Sn4Se7BrCl in Pnma, #62 by ML-r2SCAN+rVV10 => shear modulus of elasticity 14 GPa
Ba2Ag3Pd4SeS in I-4 by ML-r2SCAN+rVV10 => shear modulus of elasticity 21 GPa
Sn2S5 in Pnn2, #34 by ML-r2SCAN+rVV10 => shear modulus of elasticity 13 GPa
GaHf4N3 in P6_3/mmc, #194 by ML-DFT-r2SCAN => shear modulus of elasticity 139 GPa
La3Pd3Zn2 in Cmcm by ML-DFT-r2SCAN => shear modulus of elasticity 15 GPa
Rh7Cr16Y3Ca3 in Cm, #8 by ML-DFT-PBEsol => shear modulus of elasticity 52 GPa
Bi2ScPS2 in C2/c, #15 by ML-r2SCAN+rVV10 => shear modulus of elasticity 18 GPa
SnAu2Ag9 in P4/mmm, #123 by ML-DFT-r2SCAN => shear modulus of elasticity 26 GPa